ML estimates for real and hypothetical materials.

As2 Ge2 S7 (P-1) by ML-HSE06 → estimated band gap Eg 3.02 eV
Be4 Br2 Hf1 K2 Mg3 O4 (R-3m) by ML-HSE06 → estimated band gap Eg 0.00 eV
Au2 Ga1 Sn2 (Cc) by ML-HSE06 → estimated band gap Eg 0.00 eV
Na2 O4 P1 (P2₁/m) by ML-HSE06 → estimated band gap Eg 2.76 eV
Sr3AlSb3 (Pnma) by ML-G0W0 with spin-orbit coupling → estimated band gap Eg 1.04 eV
Cu4 Ge1 O4 (I-4m2) by ML-HSEsol → estimated band gap Eg 1.60 eV
Hf1 Nd4 Ni2 O12 Pt1 (P2) by ML-DD-r2SCANH with spin-orbit coupling (remark: 4f levels left out) → estimated band gap Eg 4.11 eV
C₃H₅N₃F₄S (P-1) by ML-HSE06 → estimated band gap Eg 4.60 eV
H5 Lu4 N1 O2 (P4₁) by ML-GW (G0W0@HSE06) → estimated band gap Eg 4.36 eV
As2 Bi1 Mg1 O7 (P2₁/c) by ML-HSE06 → estimated band gap Eg 4.34 eV
Ca1 Mn3 O15 Si5 Zn1 (P-1) by ML-HSE06 → estimated band gap Eg 4.21 eV
Ag3 Al1 As4 Sb2 Y2 Zn3 (P-3) by ML-DD-RSH-CAM with spin-orbit coupling → estimated band gap Eg 0.38 eV
Cd1 La2 S4 (I-42d) by ML-HSE06 → estimated band gap Eg 2.82 eV
N32 Si9 Y20 (Cm) by ML-HSE06 → estimated band gap Eg 2.62 eV
As1 Bi8 Mo3 O28 Pt1 Ta3 (P1) by ML-HSE06 → estimated band gap Eg 2.05 eV
F14 Hf2 Rb3 Tl3 (R3m) by ML-HSE06 → estimated band gap Eg 5.92 eV
Li4FeRhO6 (C2) by ML-HSE06 → estimated band gap Eg 0.96 eV
Na2 P2 S6 Tl2 (C2/m) by ML-HSE06 → estimated band gap Eg 2.77 eV
Mg4 O5 Zn1 (Cmmm) by ML-HSE06 → estimated band gap Eg 5.21 eV
C₄₂H₂₂N₈O₂ (C2) by ML-HSE06 → estimated band gap Eg 1.61 eV
USc6C6 (P1) by ML-HSE06 → estimated band gap Eg 0.68 eV
TmNiIO6 (P-31c) by ML-HSE06+D3 (remark: 4f levels left out) → estimated band gap Eg 4.23 eV
Ga1 P1 S2 Se2 (P2₁/c) by ML-HSE06 → estimated band gap Eg 2.71 eV
Ag2 Ge1 Te4 Zn1 (I-4) by an ML model of an optimally tuned hybrid with spin-orbit coupling → estimated band gap Eg 0.85 eV
Cs1 P2 S3 Sc1 Se4 (C2) by ML-G0W0 with spin-orbit coupling → estimated band gap Eg 3.16 eV
Cu1 K3 Mg2 O8 Si2 (Pca2₁) by ML-HSE06 → estimated band gap Eg 3.68 eV
ZrSe2Te (P21/m) by an ML model of an optimally tuned hybrid with spin-orbit coupling → estimated band gap Eg 0.75 eV
Gd7YNb8O32 (C2) by ML-HSE06 → estimated band gap Eg 5.33 eV
Ir2 Li6 Po3 Sb3 Si3 (P-1) by ML-HSE06 → estimated band gap Eg 0.63 eV
TaGaPN3O2 (P1) by ML-evGW0 → estimated band gap Eg 3.89 eV
Mn5 Rb1 Te8 (C2/m) by ML-HSE06 → estimated band gap Eg 0.00 eV
K1 N2 Np1 (R-3m) by ML-HSE06 → estimated band gap Eg 2.06 eV